Surrogate-model predictions

yttrium aluminum garnet in Ia-3d, no. 230, Sb_i diffusion, garnet, net charge +5 by estimated r²SCAN => migration barrier 2.02 eV
zinc(II) selenide, Co_i diffusion, singly positive by estimated r²SCAN => migration barrier 0.53 eV
germanium, migration of the Hf_Ge–V_Ge pair, singly negative by ML-r²SCAN => migration barrier 1.49 eV
boron arsenide in F-43m, no. 216, migration of the Nb_B–V_B pair, zinc-blende, doubly negative by ML-predicted r²SCAN => migration barrier 3.54 eV
aluminum arsenide, C_i diffusion, doubly positive by ML-r²SCAN => migration barrier 0.96 eV
SnO2 in P42/mnm, Mn migration by the interstitial mechanism, rutile, charge 0 by ML-estimated HSE => migration barrier 0.31 eV
tantalum monocarbide in Fm-3m, no. 225, migration of the Pd_C–V_C pair, rock-salt by ML-estimated r²SCAN => migration barrier 4.06 eV
CdTe in F-43m, Ti migration by the interstitial mechanism, zinc-blende, charge +3 by surrogate HSE => migration barrier 1.24 eV